Calculated results with some random noise added

crystal & space group & case & method & remark & result \\
\hline
SiC & - & Se(Si) diffusing via V(Si), q = -2, 4H & approximate r2SCAN & - & migration enthalpy (within the (0 0 1) plane) 5.12 eV \\
ZnO & P63mc & substitutional Be on the Zn sublattice diffusing with a Zn vacancy, q = -2, wurtzite & approximate HSE06 & - & energy barrier for diffusion (excluding formation) (in all three dimensions) 1.88 eV \\
TaN & P-6m2 & vacancy-mediated indium diffusion, WC-type, on Ta's site, paired with a vacancy of Ta & approximate r2SCAN & - & kinetic barrier to long-range diffusion (within the (0 0 1) plane) 4.01 eV \\
GeO2 & P3121 & diffusing Ta interstitials [+5], α-quartz & approximate r2SCAN & r2SCAN's barrier changed by +0.38 eV from the smaller supercell to the larger, so it may not be converged in the cell's size & hopping barrier for long-range diffusion (in all three dimensions) 1.76 eV \\
BN & - & interstitial Cl atom in the -1 charge state, hexagonal & approximate r2SCAN & - & migration barrier (within the (0 0 1) plane) 0.22 eV \\
Si & Fd-3m & mobile interstitial F with charge -1, diamond-cubic & approximate r2SCAN & - & rate-limiting migration barrier (in all three dimensions) 0.87 eV \\
HfSiO4 & - & Sb interstitial in the -1 charge state, zircon-type & approximate r2SCAN & - & hopping barrier for long-range diffusion (along [0 0 1]) 0.57 eV \\
germanium & - & substitutional P on the Ge sublattice diffusing with a Ge vacancy in the -1 charge state & approximate r2SCAN & At the lowest form or the saddle a carrier is only weakly bound, and spreads over much of the supercell & diffusion barrier (in all three dimensions) 0.98 eV \\